At the ML-r2SCAN level, a (100)-oriented Sc8Fe2In surface (space group Imm2) shows a surface energy per unit area of 1.3 J/m2.
According to ML-r2SCAN+rVV10 with HSE06 band edges, Pb(111) on BaWO4(001) (scheelite structure) has an n-SBH of 2.0 eV.
According to ML-RPBE, a (10-1)-oriented YScO4 surface (space group C2/c) has an adsorption energy of atomic nitrogen at the GGA-RPBE level of 2.1 eV.
According to ML-r2SCAN+rVV10, P-3m1 Ta2C(10-10) on R-3 CaSnF6(01-12) (remark: this method failed a lab check) has an ideal work of separation (W_sep) of 2.8 J/m2.
At the ML-r2SCAN+rVV10 level, amorphous germanium titanium tungsten oxide (Ge0.5Ti0.29W0.21O2.21) (remark: a learned potential made the glass) shows a formation energy per atom (E_form) of -2.2 eV/atom.
According to ML-r2SCAN+rVV10 with HSE06 band edges, I incorporated on the Se sublattice (I_Se) in SiSeS (space group C2/m) (remark: further charges may be stable) has an E(0/-) - E_VBM of 2.4 eV.
At the ML-r2SCAN level, Ag2InBSe4 (space group I-4) (remark: without LO-TO splitting) shows a highest Γ-point phonon frequency of 533 cm⁻¹.
At the ML-r2SCAN+rVV10 level, AuInBi (space group R-3m) shows a ΔE_f of -0.1 eV/atom.
According to ML-r2SCAN+rVV10, a-Si-Hf-Ge-O (cation ratio Si:Hf:Ge = 52:29:19) (remark: a learned potential made the glass) has a density (d) of 4.3 g/cc.
At the ML-HSE06 level, CsLiGa2Br4Cl4 (space group P2_1/c) shows a predicted band-gap energy of 5.2 eV.
According to ML-r2SCAN, Ca2GaTiO5 (space group Ima2) has an elastic shear modulus of 69 GPa.
According to ML-r2SCAN, Sr2YBiO5 (space group Cmc21) has a ΔE_f of -2.8 eV/atom.
At the ML-HSE06 level, Li4Bi2O5 (space group Cm) shows a predicted band-gap energy of 3.2 eV.
At the ML-r2SCAN+rVV10 level, HBrClO6F (space group P-1) shows an effective mass of electrons of 3 m₀.
According to ML-r2SCAN, Sr4HfSiRh2O12 (space group Fm-3m) has a predicted band-gap energy of 0.0 eV.
At the ML-r2SCAN level, ThNiIn (space group P-62m) shows a predicted band-gap energy of 0.0 eV.
At the ML-DD-RSH-CAM level, Te on Ga's site in GaAlTe3 (space group Cc) (remark: further charges may be stable) shows an E(+/0) - E_VBM of 0.3 eV.
According to ML-r2SCAN, amorphous Ge92Ta8 oxynitride with 42% N (remark: a learned potential made the glass) has a total dielectric constant (electronic + ionic) of 10.
At the ML-r2SCAN+rVV10 level, RbCaBrCl2 (space group P4mm) shows a m_h* of 3 m₀.
According to ML-r2SCAN+rVV10, a-Hf-La-Mg-O (cation ratio Hf:La:Mg = 85:7:8) (remark: a learned potential made the glass) has a density (d) of 8.9 g/cc.
According to ML-r2SCAN+rVV10, PICl2 (space group P-1) has a ΔE_f of -0.6 eV/atom.
At the ML-r2SCAN level, the neutral B vacancy (V_B) in TaMo2B2 (space group P4/mbm) (μ_B at the B-rich limit) shows a ΔE_f of 1.7 eV.
According to ML-r2SCAN, NdScAl7Fe3Au3 (space group P-3) (remark: 4f levels left out) has a predicted band-gap energy of 0.0 eV.
At the ML-HSE06 level, Ag7O2I2Cl (space group I4/mmm) shows a predicted band-gap energy of 1.1 eV.